CaZn3S4 (Cm), at 300 K by ML-r2SCAN meta-GGA => median mean free path of heat carriers 38 nm
Mg2MoO4 (Pbca, No. 61), calculated at 300 K by ML-r2SCAN+U => median mean free path of heat carriers 48 nm
YNbRh2Sb2 (C2/m, No. 12), calculated at 300 K by ML-r2SCAN meta-GGA => median mean free path of heat carriers 45 nm
Cs2PtCl4 (P4/mmm, No. 123), calculated at 300 K by ML-r2SCAN+rVV10 => median mean free path of heat carriers 13.0 nm
CsGd(NH2)4 (Cc, No. 9), calculated at 300 K by ML-r2SCAN meta-GGA => median mean free path of heat carriers 12.1 nm
Ba16P7F13 (P1, No. 1), calculated at 300 K by ML-r2SCAN meta-GGA => median mean free path of heat carriers 23.1 nm
BaCa2PtO5 (Immm), at 300 K by ML-r2SCAN+U => median mean free path of heat carriers 17.0 nm
LiAl7VIn7Ag16O32 (Pc), at 300 K by ML-r2SCAN meta-GGA => median mean free path of heat carriers 15.2 nm
SrYAgSnGe6Se11 (P-1), at 300 K by ML-r2SCAN meta-GGA => median mean free path of heat carriers 6.1 nm
Y2In9BiSe18 (P21/m, No. 11), calculated at 300 K by ML-r2SCAN+rVV10 => median mean free path of heat carriers 8.6 nm
Lu4Zr3O12 (P1, No. 1), calculated at 300 K by ML-r2SCAN meta-GGA => median mean free path of heat carriers 49 nm
SrAs2PbCl2O4 (P212121, No. 19), calculated at 300 K by ML-r2SCAN+U => median mean free path of heat carriers 10.5 nm